Surrogate-model predictions

compound; system; functional; remark; result
4H-silicon carbide; P substituting for C complexed with interstitial Cr; ML-predicted HSE06; shallow levels aren't counted; (1+/2+) CTL above the VBM 1.79 eV
bixbyite scandia; As substituting for Sc complexed with Y substituting for Sc; ML-predicted HSE06; shallow levels aren't counted; (4−/2−) CTL above the VBM 5.55 eV